Machine-learning estimates for materials that may not exist (not simulated directly).

* non-crystalline Si₀.₇₇Y₀.₁₃Al₀.₁O₁.₀₂₂N₀.₅₇₅: ML-r²SCAN (remark: a learned potential made the glass) formation energy per atom -2.29 eV atom⁻¹